Surrogate-model predictions for materials that may not exist (not first-principles results):

ML-r²SCAN predicts that a (0001) slab of Cd2Co2I (P6_3/mmc) has a work function of 4.61 eV.
ML-r²SCAN gives the (10-17) surface of Cu5Pt2 (R-3m) a work function of 4.96 eV.
ML-r²SCAN+rVV10 predicts that a (10-10) slab of La2AgGa3 (P3m1) has a work function of 2.68 eV.
ML-r²SCAN predicts that a (107) slab of Ba7FeRu3O17 (I4/mmm) has a work function of 4.01 eV.
ML-r²SCAN gives a (100) slab of Co2GePdPt5W (P-4m2) a work function of 4.94 eV.
ML-PBEsol gives a (201) slab of GaTi4N2S (P-6m2) a work function of 3.60 eV.
ML-r²SCAN gives a (211) slab of HfTi7Si4Ag4Ge6 (F-43m) a work function of 4.21 eV.
ML-r²SCAN gives a (011) slab of La3Au3Zn8 (Immm) a work function of 3.57 eV.
ML-r²SCAN predicts that the (10-13) surface of Ta4AlSiC2 (P-6m2) has a work function of 4.06 eV.
ML-r²SCAN gives a (101) slab of La4Ti4Zn11Ag3Pd2 (P4/mmm) a work function of 3.62 eV.
ML-RPBE predicts that a (21-1) slab of CaMgGa2 (P2/m) has a work function of 3.42 eV.
ML-r²SCAN predicts that the (310) surface of TiFe (Pm-3m) has a work function of 3.66 eV.